Calculated results with some random noise added

- monoclinic HfO2, interstitial H next to interstitial O: approximate HSE06 energy released by the reaction H_i(+1) + O_i(0) → H_i–O_i(+1) 0.56 eV